These calculated values have been blurred a little, so none is exact.

Evaluating the pair binding energy (Ga$_{\mathrm{Si}}$′ + Li$_{\mathrm{i}}^{•}$ ⇌ (Ga$_{\mathrm{Si}}$-Li$_{\mathrm{i}}$)$^{×}$, isolated defects minus complex) for the lithium interstitial complexed with a gallium atom occupying a silicon lattice site in low quartz (SiO$_{2}$) (remark: Ga_Si–Li_i can rearrange into a lower defect) with approximate r2SCAN gives 1.09 eV.
In the case of the germanium–vacancy pair in Si (remark: the host may rearrange around Ge_Si–v_Si(-2)), the trap level E$_{t}$ − E$_{v}$ (2−/−) from approximate r2SCAN is 1.09 eV.
For the conduction band offset of Si$_{0.96875}$Sn$_{0.03125}$ with respect to Ge for the interface of Ge with Sn$_{0.03125}$Si$_{0.96875}$ on a (001) Si$_{0.5}$Ge$_{0.5}$ substrate, the approximate HSE06 with spin–orbit coupling value is about -0.46 eV.
In approximate r2SCAN, the work per unit area to separate the interface without relaxation associated with Ca3Sr on amorphous HfO2 (remark: a learned potential made the glass) is 3.0 J/m².
Modelling triclinic HfZrO$_{4}$(001) [baddeleyite (001)] on ScAlN$_{2}$(010) [wurtzite (10-10)] with approximate r2SCAN+rVV10 with HSE06 band edges, one finds that the conduction band offset of HfZrO$_{4}$ with respect to ScAlN$_{2}$ is about -0.7 eV.
Approximate HSE06 metastable trap depth E$_{c}$ − E$_{t}$ (2+/3+) for an oxygen vacancy defect complexed with a carbon atom occupying an oxygen lattice site in beta-Ga$_{2}$O$_{3}$: about 2.78 eV.
Approximate HSE06 with spin–orbit coupling predicts the impurity segregation energy from the bulk for Al_Si at the a-Ti$_{0.50}$Si$_{0.50}$/Si contact (plane 3, site 1, 4 Si neighbours, sample 14) (remark: the film changed) to be about -1.34 eV.
